# ML estimates for possibly hypothetical materials (not simulated directly)

CuCo2F9 (C2, No. 5) was studied in ML-hybrid DFT (HSE06), where its ε∞ equals 3.3.